KLiZn₂Ga₂Si₆S₆ (C2/m) / ML-DFT-HSE06 / estimated energy band gap: 1.4 eV
B-terminated aluminium diboride-structured ScB₂(0001) covered by Pt(111) / ML-r²SCAN+rVV10 (remark: this method failed a lab check) / reversible work per unit area to separate the interface into two free surfaces: 4.8 J m⁻²
fluorite-structured CaF₂(110) covered by Cu(001) / ML-r²SCAN+rVV10 with HSE06 band edges / Schottky barrier height for electrons: 4.2 eV
C₇H₃Br₂NO (P1̄) / ML-r²SCAN+rVV10 / bulk modulus B_0: 14 GPa